Neural-network predictions for materials that may not exist.

| compound | symmetry | case | theory | remark | acceptor ionization energy (0/−) [eV] |
|---|---|---|---|---|---|
| Tl2GeS3 | Cc | Ga on Ge's site | ML-DD-RSH-CAM | further charges may be stable | 0.35 |